Formula	Space group	Case	Theory	Remark	Result
tetragonal Al5Au3Mn2Y	P4/mmm	-	ML-DFT-r2SCAN	-	predicted bandgap 0.00 eV
orthorhombic BC2Nb4	Cmcm	-	ML-DFT-r2SCAN	-	Drude plasma frequency calculated with r2SCAN 3.10 eV
orthorhombic MnO6PbTe (010) surface	Pba2	from the bulk band edges	ML-r2SCAN+U	-	IP 6.50 eV
monoclinic FeLiO5S	C2/c	-	ML-DFT-HSE06	-	electronic dielectric constant 3.30
amorphous Si0.63Al0.28Ti0.09O1.49N0.24	-	-	an ML model of a learned potential	-	density ρ 2.54 g/cm3
amorphous Te71Sb20Ge9	-	-	ML-r2SCAN+rVV10	a learned potential made the glass	modulus of elasticity 21.0 GPa
monoclinic Br6Cl2Ga2Mn	C2/m	-	ML-r2SCAN+U+rVV10	-	heat of formation -1.11 eV per atom
orthorhombic N4Ta2Y	Pnma	-	ML-DFT-HSE06	-	predicted bandgap 0.00 eV
triclinic O23Rb2Sb4Ti3V3	P-1	-	ML-DFT-HSE06	-	electronic dielectric constant 3.53
MgCu2Si	Fm-3m	-	ML-DFT-PBEsol	-	room-temperature resistivity 9.3 μΩ-cm
amorphous Te86Bi8S6	-	-	ML-r2SCAN with HSE06's shift	a learned potential made the glass; this method failed a lab check	predicted optical band gap Eg from the Tauc plot 0.53 eV
amorphous S47As39Te14	-	-	ML-r2SCAN+D3	a learned potential made the glass	energy of formation per atom -0.02 eV per atom
amorphous B2O3–Al2O3–K2O (59 mol% B2O3, 33 mol% Al2O3, 8 mol% K2O)	-	-	ML-r2SCAN with HSE06's shift	a learned potential made the glass; this method failed a lab check	predicted optical band gap Eg from the Tauc plot 7.03 eV
cubic SeSr	Fm-3m	substitutional As on the Se site	ML-DD-RSH-CAM	further charges may be stable	transition level ε(0/-) measured from the VBM 1.72 eV
pyrite-type platinum diarsenide (100)/rock-salt nickel oxide (100) heterojunction	-	-	ML-r2SCAN+rVV10 with HSE06 band edges	-	VBO (PtAs2 relative to NiO) 0.87 eV
tetragonal lithium hydroxide (001) with a hexagonal tungsten carbide (11-20) overlayer	-	-	ML-r2SCAN+rVV10	this method failed a lab check	ideal work of separation (W_sep) 0.89 J m-2
amorphous La0.41Sr0.4B0.19O0.52N0.52	-	-	ML-r2SCAN+rVV10	a learned potential made the glass	ΔE_form -2.20 eV per atom
Cu(001) on NaF(110) (rock salt structure)	-	-	ML-r2SCAN+rVV10	this method failed a lab check	separation work 0.57 J m-2
face-centered cubic Zn	-	dilute Au solute	ML-DFT-r2SCAN	-	impurity solution energy relative to its pure element -0.14 eV
Hg0.4375Cd0.5625S0.0625Se0.9375/MgS0.125Se0.625Te0.25 on ZnTe(001)	-	-	ML-HSE06 with spin–orbit coupling	this method failed a lab check	VBO (Hg0.4375Cd0.5625S0.0625Se0.9375 relative to MgS0.125Se0.625Te0.25) 0.46 eV
amorphous Si0.66Ta0.34O1.08N0.72	-	-	ML-DFT-r2SCAN	a learned potential made the glass	energy of formation per atom -2.07 eV per atom
triclinic Al4As4CdS	P1	-	ML-DFT-r2SCAN	-	shear modulus G 37.4 GPa
amorphous S50Sb19Se19As12	-	-	ML-r2SCAN+D3	a learned potential made the glass	energy of formation per atom -0.08 eV per atom
Cs2TiO3	Cmcm	(100) surface	ML-r2SCAN+rVV10	-	IP 3.37 eV
La5ZnTe4	I4/m	(310) surface	ML-r2SCAN+rVV10	-	E_vac − EF 3.03 eV
cubic H2In (110) surface	Fm-3m	-	ML-DFT-r2SCAN	-	E_vac − EF 3.91 eV
R-3m Sr3P2O8(01-12) on P-3m1 SrHg2Sb2(10-11)	-	-	ML-r2SCAN+rVV10 with HSE06 band edges	-	VBO (Sr3P2O8 relative to SrHg2Sb2) -4.14 eV
orthorhombic Ca4LaSe5	Cccm	-	ML-DFT-HSE06	-	predicted bandgap 0.00 eV
orthorhombic BaInNaS3	Cmcm	substitutional Mg on the In site, under the most favorable growth conditions for the defect	ML-r2SCAN+rVV10 with HSE06 band edges	further charges may be stable	energy of defect formation with the Fermi level at the gap centre 0.21 eV
orthorhombic AlBe2Fe2GaPt10	Pbam	-	ML-DFT-r2SCAN	-	plasma frequency 2.93 eV
Hf3Rh5 contact to SiGe (110)	-	-	ML-r2SCAN with HSE06 band edges	this method failed a lab check	electron Schottky barrier 0.70 eV
RbCu7Sb8F48	Fm-3m	-	ML-DFT-r2SCAN	-	shear modulus G 14.7 GPa